Calculated results with some random noise added

crystal & case & method & neutral complex dissociation energy [eV] \\
\hline
monoclinic HfO2 & Ti occupying one Hf site next to one Si atom in place of a host Hf atom & approximate HSE06 & -0.41 \\